Output of a DFT surrogate for known or invented materials:

crystal & symmetry & system & method & formation energy [eV] \\
\hline
orthorhombic O$_3$ZnZr$_2$ & Pnma, orthorhombic & neutral O vacancy, O-rich limit & ML-r²SCAN & 5.55 \\
trigonal CaCeIMg & P$\bar{3}$m1, trigonal & neutral I vacancy, I-rich limit & ML-r2SCAN+rVV10 & 3.27 \\
cubic Rh$_4$Sb$_3$SnTi$_4$ & P$\bar{4}$3m, cubic & neutral Sb vacancy, Sb-rich limit & ML-r²SCAN & 4.20 \\
cubic Cu$_7$Ti & Fm$\bar{3}$m, cubic & neutral Cu vacancy, Cu-rich limit & ML-r²SCAN & 1.02 \\
Si4Au5 & I4/mmm & neutral Si vacancy, Si-rich & ML-r²SCAN & 0.18 \\
orthorhombic FrSe$_3$YZn & Cmcm, orthorhombic & neutral Se vacancy, Se-rich limit & ML-r2SCAN+rVV10 & 3.44 \\
IrLaIn & Pmmm & neutral In vacancy, In-rich & ML-r²SCAN & 1.95 \\
tetragonal Ca$_3$N$_2$OZn & P4/mmm, tetragonal & neutral N vacancy, N-rich limit & ML-r²SCAN & 1.98 \\
monoclinic ReSSe & C2/c, monoclinic & neutral Re vacancy, Re-rich limit & ML-r2SCAN+rVV10 & 4.78 \\
Ag2LaBSe4 & I-4 & neutral Ag vacancy, Ag-rich & ML-r²SCAN & 0.12 \\
monoclinic Ge$_2$P$_3$Sc$_6$Se & C2/m, monoclinic & neutral Se vacancy, Se-rich limit & ML-r2SCAN+rVV10 & 4.59 \\
tetragonal O$_7$Sr$_3$Te$_2$ & I4/mmm, tetragonal & neutral O vacancy, O-rich limit & ML-r²SCAN & 2.34 \\